Machine-learning estimates, not calculations

Sr migration by the vacancy mechanism in CaF2 (Fm-3m) (fluorite-type, on Ca's site, paired with a vacancy of Ca, charge -2) was studied in ML-predicted r2SCAN, where its migration barrier equals 2.5 eV.

Within estimated HSE06, the Zn-Cl pair (Zn_Ga–Clᵢ) in zinc-blende gallium antimonide (remark: shallow levels aren't counted) is found to have a (0/2−) transition level above the valence band of 0.64 eV.

Within ML-estimated HSE06, the N-O pair (N_C–O_C) in carbon (Fd3̄m) (remark: shallow levels aren't counted) is found to have a (+/0) donor level below the conduction band of 3.09 eV.

Within ML-predicted r2SCAN, interstitial Pt (Ptᵢ) diffusion in beryllium oxide (P6₃mc) (wurtzite, q = +2) is found to have a migration barrier of 1.68 eV.

The Cu–vacancy pair moving on the N sublattice in titanium nitride (Fm3̄m) (rock-salt) was studied in ML-estimated r2SCAN, where its migration barrier equals 3.47 eV.

The Cu-Cu pair (Cuᵢ–Cuᵢ) in diamond cubic silicon was studied in ML-HSE06, where its Eb for neutral defects (energy cost of separating the pair) equals 0.63 eV.

Ge on C's site next to Ni on C's site in 4H-SiC (P63mc) was studied in ML-predicted HSE06 (remark: shallow levels aren't counted), where its (+/0) donor level below the conduction band equals 1.8 eV.

Within estimated HSE06, the O-Zr pair (O_N–Zr_Al) in wurtzite aluminum nitride (P6₃mc) (remark: shallow levels aren't counted) is found to have a (0/−) acceptor level above the valence band of 4.83 eV.

Within estimated HSE06, the In-H pair (In_Zr–Hᵢ) in monoclinic zirconia (P2₁/c) is found to have an Eb for In_Zr′ + Hᵢ′ → (In_Zr-Hᵢ)′′ (energy cost of separating the pair) of -0.08 eV.

In on Hf's site next to a vacancy of Hf in HfO2 (Pca21) was studied in surrogate HSE06, where its Eb for In_Hf′ + V_Hf× → (In_Hf-V_Hf)′ (energy cost of separating the pair) equals 0.35 eV.

Within surrogate HSE06, the C-N pair (C_O–Nᵢ) in corundum (alumina) is found to have an Eb for C_O• + Nᵢ× → (C_O-Nᵢ)• (energy cost of separating the pair) of 3.84 eV.

C on P's site next to Li on Ga's site in zinc-blende GaP (F-43m) was studied in estimated HSE06, where its Eb for C_P′ + Li_Ga′′ → (C_P-Li_Ga)′′′ (energy cost of separating the pair) equals -0.95 eV.

The Ta-C pair (Ta_Ga–Cᵢ) in zinc-blende gallium arsenide (F4̄3m) was studied in ML-estimated HSE06, where its Eb for Ta_Ga× + Cᵢ′ → (Ta_Ga-Cᵢ)′ (energy cost of separating the pair) equals 0.89 eV.

Te on O's site next to interstitial K in alpha-SnO (P4/nmm) was studied in ML-predicted HSE06, where its Eb for neutral defects (energy cost of separating the pair) equals 0.14 eV.

The Mg-vacancy pair (Mg_B–V_N) in h-boron nitride (P6₃/mmc) was studied in ML-predicted HSE06 (remark: shallow levels aren't counted), where its (+/0) donor level above the valence band equals 1.14 eV.

Within ML-predicted HSE06, Ge on La's site next to Te on O's site in hexagonal La2O3 (P-3m1) is found to have an Eb for neutral defects (energy cost of separating the pair) of 1.37 eV.